junction between In₀.₁₈₇₅Al₀.₁₈₇₅Ga₀.₆₂₅Sb and InₓGa₁₋ₓP (x = 0.375), (001) orientation, at the in-plane lattice constant of In₀.₃₇₅Al₀.₆₂₅As; ML-HSE06+SOC (remark: this method failed a lab check); conduction band offset ΔE_c (positive if lower in In₀.₁₈₇₅Al₀.₁₈₇₅Ga₀.₆₂₅Sb) -0.19 eV
junction between InₓAl₁₋ₓAs (x = 0.5) and Al₀.₃₁₂₅Ga₀.₆₈₇₅As₀.₆₂₅Sb₀.₃₇₅, (110) orientation, at the in-plane lattice constant of GaAs₀.₄₃₇₅Sb₀.₅₆₂₅; ML-HSE06+SOC (remark: this method failed a lab check); conduction band offset ΔE_c (positive if lower in In₀.₅Al₀.₅As) 0.11 eV